an ML model of the study of a defect (r2SCAN, against HSE06's band edges) predicts that Rh_V in V₂Y₂₄O₄₁ (space group P222, #16) (remark: further charges may be stable) has a formation energy of the defect with the Fermi level at mid-gap, under growth conditions that favour it of 1.20 eV.